LaOBr(001)/Os(0001) interface by ML-r2SCAN+rVV10 with HSE06 band edges => electron Schottky barrier 1.73 eV
LiCl(001)/Tl(0001) interface by ML-r2SCAN+rVV10 with HSE06 band edges => electron Schottky barrier 3.33 eV
α-silicon nitride-type Si$_{3}$N$_{4}$(10$\bar{1}$0)/Pb(111) interface by ML-r2SCAN+rVV10 with HSE06 band edges => electron Schottky barrier 4.06 eV
quartz-type SiO$_{2}$(0001)/Re(0001) interface by ML-r2SCAN+rVV10 with HSE06 band edges => electron Schottky barrier 2.68 eV
SrF$_{2}$(110)/Ti(0001) interface by ML-r2SCAN+rVV10 with HSE06 band edges => electron Schottky barrier 2.12 eV
Ni(001) on Li2O(110) (antifluorite structure) by ML-r2SCAN+rVV10 with HSE06 band edges => electron Schottky barrier 3.47 eV
Ir(111) on BaO(001) (rock salt structure) by ML-r2SCAN+rVV10 with HSE06 band edges => electron Schottky barrier 2.08 eV
BaO(110)/CuZn(110) interface by ML-r2SCAN+rVV10 with HSE06 band edges => electron Schottky barrier 0.77 eV